Machine-learning estimates, not calculations

wurtzite aluminum nitride (#186), rhenium–sulfur defect pair (Re(Al)–S(N)) by ML-estimated DFT-HSE06 (remark: shallow levels aren't counted) => (+3/+2) CTL above the VBM 1.35 eV
diamond-cubic silicon (#227), chlorine diffusing interstitially, 1- charge state by ML-predicted DFT-r2SCAN => migration barrier 1.13 eV
α-aluminium oxide, beryllium–hydrogen defect pair (Be(i)–H(i)) by ML-predicted DFT-HSE06 => complex binding energy for Be(i)^0 + H(i)^-1 -> (Be(i)–H(i))^-1 (positive if bound) 0.58 eV
monoclinic hafnium dioxide, beryllium–nickel defect pair (Be(i)–Ni(i)) by ML-DFT-HSE06 => complex binding energy for E_F = E_v + E_g/2 (positive if bound) -0.13 eV
monoclinic gallia, rhenium–lithium defect pair (Re(Ga)–Li(i)) by surrogate DFT-HSE06 => complex binding energy for neutral pair from neutral constituents (positive if bound) 0.1 eV
zinc blende gallium antimonide (#216), vacancy-assisted diffusion of substitutional strontium on gallium sites, 4- charge state by ML-estimated DFT-r2SCAN => migration barrier 2.25 eV
zincite (zinc(II) oxide), carbon–lithium defect pair (C(O)–Li(i)) by estimated DFT-HSE06 (remark: shallow levels aren't counted) => (+3/+1) CTL above the VBM 0.4 eV
bixbyite In2O3 (Ia-3), Ge on In's site next to K on In's site by ML-predicted DFT-HSE06 (remark: shallow levels aren't counted) => (+1/0) CTL above the VBM 0.7 eV
cuprite dicopper oxide, indium–nickel defect pair (In(Cu)–Ni(i)) by ML-DFT-HSE06 (remark: shallow levels aren't counted) => (+2/+1) CTL above the VBM 0.3 eV
disilicon dinitride oxide (#36), fluorine–strontium defect pair (F(N)–Sr(Si)) by ML-predicted DFT-HSE06 => complex binding energy for F(N)^+2 + Sr(Si)^-1 -> (F(N)–Sr(Si))^+1 (positive if bound) 3.52 eV
hafnium orthosilicate (#141), beryllium–zirconium defect pair (Be(Hf)–Zr(Hf)) by ML-predicted DFT-HSE06 => complex binding energy for p-type limit, E_F = E_v (positive if bound) 0 eV
3C-SiC (F-43m), interstitial Fe next to interstitial Li by ML-estimated DFT-HSE06 => complex binding energy for Fe(i)^+2 + Li(i)^+1 -> (Fe(i)–Li(i))^+3 (positive if bound) -0.58 eV
diamond-cubic germanium (#227), vacancy-assisted diffusion of substitutional vanadium on germanium sites, 2- charge state by ML-DFT-r2SCAN => migration barrier 1.14 eV
alpha-gallium(III) nitride, lithium–tin defect pair (Li(Ga)–Sn(Ga)) by ML-DFT-HSE06 (remark: shallow levels aren't counted) => (0/-1) CTL above the VBM 0.79 eV
β-silicon nitride, boron–manganese defect pair (B(Si)–Mn(i)) by surrogate DFT-HSE06 => complex binding energy for B(Si)^-1 + Mn(i)^+1 -> (B(Si)–Mn(i))^0 (positive if bound) 1.53 eV
diamond-cubic carbon (#227), vacancy-assisted diffusion of substitutional lutetium on carbon sites, 2- charge state by estimated DFT-r2SCAN => migration barrier 8.77 eV
α-quartz silicon dioxide (#154), bromine diffusing interstitially, 1+ charge state by ML-DFT-HSE06 => migration barrier 0.53 eV
zinc blende cadmium telluride (#216), tungsten diffusing interstitially, 1+ charge state by ML-DFT-r2SCAN => migration barrier 0.63 eV
HZO (#7), magnesium–rhenium defect pair (Mg(Hf)–Re(Hf)), ordered alloy by ML-estimated DFT-HSE06 (remark: shallow levels aren't counted) => (+3/+1) CTL above the VBM 0.63 eV
cassiterite (stannic oxide), niobium–potassium defect pair (Nb(Sn)–K(i)) by ML-DFT-HSE06 => complex binding energy for neutral pair from neutral constituents (positive if bound) -0.23 eV
tetragonal germanium oxide, niobium–sulfur defect pair (Nb(Ge)–S(O)) by surrogate DFT-HSE06 => complex binding energy for Nb(Ge)^+1 + S(O)^+2 -> (Nb(Ge)–S(O))^+3 (positive if bound) -0.5 eV
monoclinic zirconium oxide, pair made of an oxygen vacancy defect and interstitial vanadium by ML-predicted DFT-HSE06 => complex binding energy for v(O)^+1 + vanadium(i)^+1 -> (v(O)–vanadium(i))^+2 (positive if bound) 0.69 eV
ordered zinc blende SiGe (#216), ruthenium diffusing interstitially, 2+ charge state by ML-DFT-HSE06 => migration barrier 1.38 eV
hexagonal lanthanum(III) oxide (#164), chlorine–carbon defect pair (Cl(O)–C(i)) by ML-DFT-HSE06 (remark: shallow levels aren't counted) => (-1/-2) CTL above the VBM 5.07 eV